Calculated results with some random noise added

Q: What does approximate HSE06 give for the O interstitial paired with a single P atom replacing C at nearest-neighbour distance in 4H-SiC (remark: P_C–O_i(+1) is lower with its parts further apart; at or just beyond a band edge in HSE06)?
A: The ε(+3/+1) referenced to the valence band edge is -0.45 eV.

Task: estimate the approximate HSE06 result for Hf on Al's site next to interstitial H in corundum (Al2O3).
Answer: 0/-1 level, VBM-referenced 7.55 eV

Task: estimate the approximate HSE06 result for a H atom at an interstitial site beside Sc on the Hf site in o-HfO2 (space group Pca21).
Answer: ε(+1/0) − E_V 0.33 eV